ML-HSE06+SOC gives InAs0.375P0.625/GaAs0.1875Sb0.8125 on InP(001) (remark: this method failed a lab check) a valence band offset ΔEv (positive if lower in GaAs₀.₁₈₇₅Sb₀.₈₁₂₅) of -0.87 eV.